## Sr2Cd4GaAl3 (space group P-4m2)
ML-DFT (r2SCAN) results
bulk modulus under hydrostatic loading: 51 GPa

## Sc6ZnSb2 (space group P-62m)
ML-DFT (r2SCAN) results
bulk modulus under hydrostatic loading: 74 GPa

## CdAlRhO4 (space group Pm)
ML-DFT (r2SCAN) results
bulk modulus under hydrostatic loading: 187 GPa

## Ba2Mg2BiTe8Au3 (space group P-1)
ML-r2SCAN+rVV10 results
bulk modulus under hydrostatic loading: 32 GPa

## Ho10Ga8Pd3 (space group P4/mmm)
ML-DFT (r2SCAN) results
bulk modulus under hydrostatic loading: 79 GPa

## FrCsLi2Mg2Te4 (space group I-4m2)
ML-r2SCAN+rVV10 results
bulk modulus under hydrostatic loading: 23 GPa

## Bi2NiHfO6 (space group P21/c)
ML-r2SCAN+U results
bulk modulus under hydrostatic loading: 164 GPa

## HfMgC2 (space group P4/mmm)
ML-DFT (r2SCAN) results
bulk modulus under hydrostatic loading: 169 GPa